Surrogate-model predictions for real and hypothetical materials.

Ga(010) on SnO2-ended BaSnO3(001) (cubic perovskite structure) by ML-r2SCAN+rVV10 with HSE06 band edges => n-type SBH -0.29 eV
Ba (110) on NaF (001) by ML-r2SCAN+rVV10 with HSE06 band edges => n-type SBH 1.44 eV
Cu3Au(111) on Ca-ended CaZrO3(010) (orthorhombic perovskite structure) by ML-r2SCAN+rVV10 with HSE06 band edges => n-type SBH 2.28 eV
Pd (001) on NaCl (001) by ML-r2SCAN+rVV10 with HSE06 band edges => n-type SBH 2.88 eV
Re (0001) on Ta<sub>2</sub>O<sub>5</sub> (111) by ML-r2SCAN+rVV10 with HSE06 band edges => n-type SBH 1.10 eV
Bi (0001) on SnO<sub>2</sub> (110) by ML-r2SCAN+rVV10 with HSE06 band edges => n-type SBH -0.47 eV
Ir (111) on TeO<sub>2</sub> (101) by ML-r2SCAN+rVV10 with HSE06 band edges => n-type SBH 2.00 eV
CuZn (110) on PbWO<sub>4</sub> (101) by ML-r2SCAN+rVV10 with HSE06 band edges => n-type SBH 1.96 eV
Cu<sub>3</sub>Au (111) on polar orthorhombic hafnia-structured HfO<sub>2</sub> (210) by ML-r2SCAN+rVV10 with HSE06 band edges => n-type SBH 2.84 eV
TiN (001) on Pb-terminated PbTiO<sub>3</sub> (100) by ML-r2SCAN+rVV10 with HSE06 band edges => n-type SBH 0.48 eV
CuPd (110) on SrO (110) by ML-r2SCAN+rVV10 with HSE06 band edges => n-type SBH 2.20 eV
CoAl (110) on α-cristobalite-structured SiO<sub>2</sub> (111) by ML-r2SCAN+rVV10 with HSE06 band edges => n-type SBH 4.55 eV
Os(0001) on GeO2(100) (rutile structure) by ML-r2SCAN+rVV10 with HSE06 band edges => n-type SBH 0.76 eV
Cu (111) on tetragonal zirconia-structured ZrO<sub>2</sub> (001) by ML-r2SCAN+rVV10 with HSE06 band edges => n-type SBH 1.17 eV
Sn (100) on CaF<sub>2</sub> (110) by ML-r2SCAN+rVV10 with HSE06 band edges => n-type SBH 4.35 eV
Os (0001) on BaO (001) by ML-r2SCAN+rVV10 with HSE06 band edges => n-type SBH 1.96 eV
NiAl (110) on NaF (001) by ML-r2SCAN+rVV10 with HSE06 band edges => n-type SBH 3.32 eV
Pt (001) on CaTiO<sub>3</sub> (001) by ML-r2SCAN+rVV10 with HSE06 band edges => n-type SBH 0.82 eV
Y (0001) on MoO<sub>3</sub> (100) by ML-r2SCAN+rVV10 with HSE06 band edges => n-type SBH 0.48 eV
Ir (111) on MgCO<sub>3</sub> (10−14) by ML-r2SCAN+rVV10 with HSE06 band edges => n-type SBH 3.35 eV
Bi (0001) on α-cristobalite-structured SiO<sub>2</sub> (101) by ML-r2SCAN+rVV10 with HSE06 band edges => n-type SBH 3.53 eV
Sb (0001) on NaF (001) by ML-r2SCAN+rVV10 with HSE06 band edges => n-type SBH 4.76 eV
Ru(0001) on C(001) (diamond structure) by ML-r2SCAN+rVV10 with HSE06 band edges => n-type SBH 4.46 eV
Au (111) on ThO<sub>2</sub> (111) by ML-r2SCAN+rVV10 with HSE06 band edges => n-type SBH 3.35 eV